Surrogate-model predictions

4H-SiC, Ge_C-V_Si complex
functional: ML-predicted HSE
pair binding energy (energy released on pairing) for Ge_C^{0} + V_Si^{2-} -> (Ge_C-V_Si)^{2-}: 2.78 eV